## monoclinic Pb3TiO5 (P21), neutral Ti-site vacancy (VTi), titanium chemical potential at its upper limit
ML-r²SCAN+U results
formation energy E_f: 11.60 eV

## Al41.1O53.6N5.3 glass
ML-r2SCAN results
remark: a learned potential made the glass
ε(0): 8.7

## Cu(111) on Li2SiO3(100) (lithium metasilicate type)
ML-r²SCAN+rVV10 with HSE06 band edges results
Schottky barrier height for electrons: 3.61 eV

## I4/mcm CuAl2(101)/P-1 Ca2V2O7(101) Schottky contact
ML-r²SCAN+rVV10 with HSE06 band edges results
remark: this method failed a lab check
Schottky barrier height for electrons: 0.54 eV